| Crystal | Space group | Method | Drude plasma energy ħΩ_p [eV] |
|---|---|---|---|
| Co3Ni | Pmmn | ML-r2SCAN | 6.34 |